Machine-learning estimates, not calculations

{"formula": "diamond cubic Si", "sg": "Fd-3m", "case": "Cl on Si's site next to interstitial K", "xc": "surrogate HSE06", "association energy (> 0 is attractive) for Cl(Si)× + K(i)• + 2 e⁻ -> (Cl(Si)-K(i))′ [eV]": 1.07}
{"formula": "zincblende aluminum arsenide", "case": "Ga–vacancy pair moving on the Al sublattice, q=-3", "xc": "ML-estimated HSE06", "migration barrier [eV]": 2.04}
{"formula": "4H-silicon carbide", "case": "As-Be pair (AsSi–BeC)", "xc": "ML-estimated HSE06", "association energy (> 0 is attractive) for As(Si)• + Be(C)′ -> (As(Si)-Be(C))× [eV]": 1.52}
{"formula": "zircon-type hafnium silicate", "case": "Zn-Cu pair (Zn(Hf)–Cu(i))", "xc": "ML-predicted HSE06", "association energy (> 0 is attractive) for Zn(Hf)× + Cu(i)•• -> (Zn(Hf)-Cu(i))•• [eV]": 1.89}
{"formula": "HZO", "sg": "Pc", "case": "C-S pair (CO–SO), chemically ordered alloy", "xc": "estimated HSE06", "remark": "shallow levels aren't counted", "E(6+/2+) - E_VBM [eV]": 2.6}
{"formula": "hexagonal gallium nitride", "case": "As-Y pair (AsN–YGa)", "xc": "ML-predicted HSE06", "remark": "shallow levels aren't counted", "E(2+/+) - E_VBM [eV]": 0.12}
{"formula": "rocksalt magnesium oxide", "case": "B-Mn pair (B(Mg)–Mn(i))", "xc": "surrogate HSE06", "remark": "shallow levels aren't counted", "E(2+/+) - E_VBM [eV]": 4.19}
{"formula": "sapphire (alumina)", "case": "As-Ge pair (AsAl–GeAl)", "xc": "ML-estimated HSE06", "remark": "shallow levels aren't counted", "E(−/3−) - E_VBM [eV]": 6.32}
{"formula": "hexagonal lanthanum oxide", "sg": "P-3m1", "case": "C-Se pair (CLa–SeO)", "xc": "ML-predicted HSE06", "remark": "shallow levels aren't counted", "E_CBM - E(+/−) [eV]": 1.29}
{"formula": "beta-Ga2O3", "sg": "C2/m", "case": "interstitial Cl next to interstitial H", "xc": "ML-predicted HSE06", "association energy (> 0 is attractive) for neutral defects [eV]": 1.57}
{"formula": "rocksalt titanium carbide", "case": "Pt–vacancy pair moving on the Ti sublattice", "xc": "surrogate r2SCAN", "migration barrier [eV]": 5.08}
{"formula": "fluorite-type cobalt disilicide", "case": "Au–vacancy pair moving on the Si sublattice", "xc": "ML-predicted r2SCAN", "migration barrier [eV]": 1.8}
{"formula": "cubic gallium arsenide", "case": "Zr-Co pair (Zr(Ga)–Co(i))", "xc": "surrogate HSE06", "remark": "shallow levels aren't counted", "E(2+/0) - E_VBM [eV]": 1.21}
{"formula": "wurtzite zinc oxide", "sg": "P6_3mc", "case": "Be-F pair (Be(Zn)–F(i))", "xc": "ML-HSE06", "association energy (> 0 is attractive) for Be(Zn)× + F(i)× -> (Be(Zn)-F(i))× [eV]": 0.66}
{"formula": "diamond-cubic germanium", "case": "S-Li pair (S(Ge)–Li(i))", "xc": "ML-estimated HSE06", "association energy (> 0 is attractive) for S(Ge)× + Li(i)• -> (S(Ge)-Li(i))• [eV]": 0.61}
{"formula": "YOF", "sg": "R-3m", "case": "Hf migration by the vacancy mechanism, rhombohedral, on Y's site, paired with a vacancy of Y, charge -2", "xc": "estimated r2SCAN", "migration barrier [eV]": 3.33}
{"formula": "monoclinic zirconia", "case": "H-Ni pair (H(i)–Ni(i))", "xc": "ML-estimated HSE06", "association energy (> 0 is attractive) for neutral defects [eV]": 1.04}
{"formula": "orthorhombic yttrium fluoride", "case": "Sn interstitial migration, q=+2", "xc": "ML-estimated HSE06", "migration barrier [eV]": 1.35}
{"formula": "calcium fluoride", "sg": "Fm-3m", "case": "S-K pair (S(F)–K(i))", "xc": "ML-predicted HSE06", "remark": "shallow levels aren't counted", "E(+/0) - E_VBM [eV]": 3.98}
{"formula": "cubic scandium oxide", "case": "F-N pair (FO–NO)", "xc": "ML-estimated HSE06", "remark": "shallow levels aren't counted", "E(3+/2+) - E_VBM [eV]": 1.59}
{"formula": "tetragonal tin monoxide", "case": "Mn interstitial migration, q=+2", "xc": "ML-predicted r2SCAN", "migration barrier [eV]": 0.62}
{"formula": "BN", "sg": "F-43m", "case": "Zr on B's site next to interstitial B", "xc": "estimated HSE06", "association energy (> 0 is attractive) for Zr(B)• + B(i)• -> (Zr(B)-B(i))•• [eV]": -0.37}
{"formula": "bulk 2H-tungsten diselenide", "case": "As interstitial migration, q=+1", "xc": "ML-estimated HSE06", "migration barrier [eV]": 0.96}
{"formula": "hafnium oxide", "sg": "Pca2_1", "case": "N-Li pair (N(O)–Li(i))", "xc": "estimated HSE06", "remark": "shallow levels aren't counted", "E(6+/4+) - E_VBM [eV]": 1.03}
{"formula": "rutile SnO2", "sg": "P42/mnm", "case": "C on O's site next to N on O's site", "xc": "ML-estimated HSE06", "association energy (> 0 is attractive) for neutral defects [eV]": 2.71}
{"formula": "wurtzite beryllium oxide", "case": "C–vacancy pair moving on the O sublattice, q=0", "xc": "ML-predicted HSE06", "migration barrier [eV]": 3.1}
{"formula": "β-silicon nitride", "sg": "P6_3/m", "case": "C-Zr pair (CSi–ZrSi)", "xc": "surrogate HSE06", "remark": "shallow levels aren't counted", "E(3−/4−) - E_VBM [eV]": 5.29}
{"formula": "quartz (silica)", "sg": "P3_221", "case": "C-C pair (C(O)–C(i))", "xc": "ML-estimated HSE06", "remark": "shallow levels aren't counted", "E(−/2−) - E_VBM [eV]": 6.99}
{"formula": "rhombohedral lanthanum aluminate", "case": "H interstitial migration, q=+1", "xc": "ML-predicted HSE06", "migration barrier [eV]": 0.51}
{"formula": "bixbyite indium oxide", "sg": "Ia-3", "case": "Mg-O pair (Mg(In)–O(i))", "xc": "ML-HSE06", "association energy (> 0 is attractive) for Fermi energy at the conduction band edge [eV]": 0.18}
{"formula": "2H-MoS2", "sg": "P63/mmc", "case": "O on S's site next to Sc on Mo's site", "xc": "surrogate HSE06", "remark": "shallow levels aren't counted", "E(−/2−) - E_VBM [eV]": 0.72}
{"formula": "anatase TiO2", "sg": "I41/amd", "case": "Ge on Ti's site next to La on Ti's site", "xc": "ML-predicted HSE06", "association energy (> 0 is attractive) for neutral defects [eV]": 0.22}